Estimates for ideal, clean interfaces

| formula | theory | remark | ideal work of separation [J m⁻²] |
|---|---|---|---|
| Pm-3m CoGa(111) on P21/m Nb2Se3(10-1) | estimated r2SCAN+rVV10 | - | 1.74 |
| Fm-3m Ag(110) on P21/m ZrS3(001) | estimated r2SCAN+rVV10 | this method failed a lab check: work of separation | 0.74 |
| LaB₆(111)/NbIr(100) interface | estimated r2SCAN+rVV10 | - | 3.15 |
| MoP(101̄1)/Tb(101̄1) interface | estimated r2SCAN+rVV10 | - | 3.45 |